Within ML-r²SCAN+U, CdW3O(PO4)3 (P21/m) is found to have a G of 43.5 GPa.